formula  symmetry  theory  bulk modulus [GPa]
Fe4MoBe2Si  I4/mcm  ML-r2SCAN  164